Estimates, from a fitted model

For each compound: ML-estimated rigidity [GPa]; ML-estimated enthalpy of formation ΔH_f [eV atom⁻¹]
RbCd0.2Hg0.8AsSe3 = 10.1, -0.56
Ca$_{2}$ZnAs$_{2}$ = 34.4, -1.0
Co$_{4}$Cu$_{6}$Sn$_{5}$ = 53, -0.04
Li$_{3}$CoPtF$_{9}$ = 29.1, -2.4
C6O = 57, -0.14
Ba0.92Ni4Sb7.3Si4.7 = 46.4, -0.29
Ta$_{0.95}$Mo$_{0.05}$ = 72, -0.02
Zn2SeO4 = 22.6, -1.4